ML-r2SCAN+rVV10 gives 1L ZrNCl in contact with Ag (111) a unrelaxed work of separation of 0.42 J/m².
ML-r2SCAN+rVV10 gives 1L HfSe2 in contact with CoSi2 (110) a unrelaxed work of separation of 0.56 J/m².
ML-r2SCAN with HSE06 band edges predicts that the S_N defect in monoclinic Mg2InPN4 in P2_1 (remark: further charges may be stable) has a transition level above valence band (+1/0) of 3.25 eV.
ML-r2SCAN with HSE06 band edges predicts that the H_i defect in cubic NbFeSb in F-43m (remark: further charges may be stable) has a transition level above valence band (+1/0) of 1.22 eV.
ML-r2SCAN+rVV10 with HSE06 band edges gives the F_Te defect in trigonal ordered MgTe0.5Se0.5 in P3m1 (at the chemical potential limit most favorable to the defect) (remark: further charges may be stable) a formation energy with Fermi level in mid gap of 1.00 eV.
ML-DD-RSH-CAM predicts that the V_Cu defect in orthorhombic Cu2CdGeS4 in Pmn2_1 (remark: further charges may be stable) has a transition level above valence band (0/-1) of 0.16 eV.
ML-r2SCAN+rVV10 gives C (111) (Fd-3m) grown on Pr2O3 (0001) (P-3m1), lattice match 2 (remark: this method failed a lab check) a work of separation of 2.61 J/m².
ML-r2SCAN+U gives monoclinic Sc2SiO5 in Pc a shear modulus of 71 GPa.
ML-DFT (r2SCAN) predicts that the a-SiO2/a-HfO2 heterostructure with a ternary oxide interlayer of 50 cation% In and 50 cation% Sc (remark: a learned potential made the glass; this method failed a lab check; the HfO2 is largely crystalline) has a threshold shift of -0.121 V.
ML-DFT (r2SCAN) gives monoclinic Ti2Sn3O10 in P2_1 a hole mass of 2.69 m_e.
ML-DFT (r2SCAN) gives ZrRuSi on Si(111) an interface energy of 0.88 J/m².
ML-r2SCAN+rVV10 gives the V_Ga⁰ defect in tetragonal Y6Ga2As in I4_1/amd (Ga-rich regime) a defect formation energy of 2.68 eV.
ML-DFT (r2SCAN) gives non-crystalline La2O3–Al2O3–Li2O (61 mol% La2O3, 29 mol% Al2O3, 10 mol% Li2O) (remark: a learned potential made the glass) a static dielectric constant of 20.0.
ML-DFT (r2SCAN) gives Zr6OsSb2 in P-62m an energy of formation of -0.64 eV/atom.
ML-r2SCAN+rVV10 gives the (110) face of monoclinic Ga2AlSb3 in P2/c an ionization energy of 4.80 eV.
ML-DFT (r2SCAN) predicts that the (110) face of cubic Th6Mg23 in Fm-3m has a work function of 3.58 eV.
ML-r2SCAN+rVV10 gives non-crystalline SiO2–K2O–P2O5–MgO (79.1 mol% SiO2, 13.4 mol% K2O, 2.9 mol% P2O5, 4.7 mol% MgO) (remark: a learned potential made the glass) a formation energy of -2.85 eV/atom.
ML-hybrid DFT (HSE06) gives the Sb_Si defect in tetragonal ordered CdGe0.5Si0.5As2 in I-4 (remark: further charges may be stable) a transition level above valence band (0/-1) of 1.22 eV.
ML-DFT (r2SCAN) predicts that Ti2Pd on N-terminated diamond(001) has an interface energy of 1.16 J/m².
ML-DFT (r2SCAN) predicts that monoclinic Zr3SnO8 in P2/c has an electronic permittivity of 4.61.
ML-DFT (r2SCAN) predicts that tetragonal Sc4Ru3Cu in P4/mmm has a plasma frequency of 5.02 eV.
ML-DFT (r2SCAN) predicts that monoclinic FrRbSnO3 in C2/c has a hole mass of 4.4 m_e.
an ML model of a learned potential predicts that non-crystalline Ta0.35Si0.32Y0.19Ti0.14O1.24N0.56 has a density of 5.43 g/cm³.
ML-DFT (r2SCAN) predicts that monoclinic BeGaAlGeN4 in Pc (temperature: 300 K) has an isotopically pure lattice thermal conductivity of 76 W/(m K).
ML-DFT (r2SCAN) gives MgIn2SnS6 in R3 an energy of formation of -0.85 eV/atom.
ML-r2SCAN+U gives Na3CoMnO5 in C2/m a predicted band gap of 2.15 eV.
ML-r2SCAN+rVV10 predicts that non-crystalline Ge28As13Te11Se48 (at.%) (remark: a learned potential made the glass) has a formation energy of -0.10 eV/atom.
ML-r2SCAN+U predicts that monoclinic PtMnF5 in C2/c (remark: without LO-TO splitting) has a top optical phonon of 593 cm-1.
ML-r2SCAN+rVV10 gives the (001) face of orthorhombic Ca11Mg2Rh6S22 in Pmma an ionization energy of 4.68 eV.
ML-r2SCAN+rVV10 gives AgMnInTe3 in P1 an energy of formation of -0.39 eV/atom.
ML-r2SCAN+rVV10 gives non-crystalline Ga0.77B0.23O0.45N0.7 (remark: a learned potential made the glass) a Young's modulus of 132 GPa.
ML-hybrid DFT (HSE06) gives non-crystalline TiO2–Y2O3–SiO2 (71.6 mol% TiO2, 23.5 mol% Y2O3, 4.9 mol% SiO2) (remark: a learned potential made the glass) a predicted gap with tail states of 4.26 eV.